- CuGa4LaRh2 (Amm2): ML-r2SCAN real part of the dielectric function at 633 nm -4
- Ag2FeRuSr2 (Ibam): ML-r2SCAN real part of the dielectric function at 633 nm -3
- AsCo9V2 (P4/mmm): ML-r2SCAN real part of the dielectric function at 633 nm -6
- AsPdPuSb3Sc (P-3m1): ML-r2SCAN real part of the dielectric function at 633 nm 0
- Fe6Cu5W (Immm): ML-r2SCAN real part of the dielectric function at 633 nm -6
- AlCu12Pt3 (P4/mmm): ML-r2SCAN real part of the dielectric function at 633 nm -11
- Au4Ir2La3 (C2/m): ML-r2SCAN real part of the dielectric function at 633 nm 4
- CaIrSb (P-6m2): ML-r2SCAN real part of the dielectric function at 633 nm 1
- PtRu3Ta4 (Pmmm): ML-r2SCAN real part of the dielectric function at 633 nm 7
- LiNb3Ta8W2 (P4/mmm): ML-r2SCAN real part of the dielectric function at 633 nm -5
- Zr3Ti (P4/mmm): ML-r2SCAN real part of the dielectric function at 633 nm -6
- CaMg6Zn2 (P4/mmm): ML-r2SCAN real part of the dielectric function at 633 nm -25
- BNbV (Pnma): ML-r2SCAN real part of the dielectric function at 633 nm 4
- NiPt3Sr2 (R-3m): ML-r2SCAN real part of the dielectric function at 633 nm -7
- AlNiSe2Y4 (P2/m): ML-r2SCAN+rVV10 real part of the dielectric function at 633 nm 1
- In3La2Pd4Sn (P-4m2): ML-r2SCAN real part of the dielectric function at 633 nm -8
- Ca2HfSc4Y2 (P31m): ML-r2SCAN real part of the dielectric function at 633 nm -3
- AuBaGe (P-6m2): ML-r2SCAN real part of the dielectric function at 633 nm -5
- Y6Zn23N (Fm-3m): ML-r2SCAN real part of the dielectric function at 633 nm -2
- Al13Au9Y4 (P-6m2): ML-r2SCAN real part of the dielectric function at 633 nm -2
- AuCu6Rh (P-6m2): ML-r2SCAN real part of the dielectric function at 633 nm -13
- CuInSb (Cmce): ML-r2SCAN real part of the dielectric function at 633 nm -18
- AuMg2Pd3 (Cmmm): ML-r2SCAN real part of the dielectric function at 633 nm -7
- Cu4Ge2Pd3Pt16 (P21/m): ML-r2SCAN real part of the dielectric function at 633 nm -15
- CCo2PSc (Cmcm): ML-r2SCAN real part of the dielectric function at 633 nm 4
- La2RuRh3Sb4 (P-4m2): ML-r2SCAN real part of the dielectric function at 633 nm 2
- Cu2FeHf8 (C2/m): ML-r2SCAN+rVV10 real part of the dielectric function at 633 nm 1
- AsCa4Sn (P4/mmm): ML-r2SCAN real part of the dielectric function at 633 nm 9
- In2Rh9Sc2Zn18 (R-3): ML-r2SCAN real part of the dielectric function at 633 nm -5
- BaGa2La (P4/mmm): ML-r2SCAN real part of the dielectric function at 633 nm -6
- Mg3Ni2Zn (P4/mmm): ML-r2SCAN real part of the dielectric function at 633 nm -11
- AlAu5Mg (P4/mmm): ML-r2SCAN real part of the dielectric function at 633 nm -20